Estimated by a model fitted to DFT

Calculations on fcc Cu(110) on Mn5Si3-type Ti$_5$Si$_3$(0001) with estimated r²SCAN+rVV10 yield a work of separation of 3.7 J/m².
With estimated r²SCAN+rVV10, we obtain for the Ni(111)–Ta$_3$N$_5$(011) interface (remark: this method failed its lab check) a work of separation of 2 J/m².
With estimated r²SCAN+rVV10, we obtain for monoclinic Hf$_2$Te(001) on hexagonal YCu$_5$(10$\bar{1}$0) a work of separation of 1.6 J/m².
With estimated r²SCAN+rVV10, we obtain for tetragonal Mn$_2$Au(001) on trigonal Li$_2$ZrF$_6$(10$\bar{1}$0) (remark: this method failed a lab check: work of separation) a work of separation of 0.6 J/m².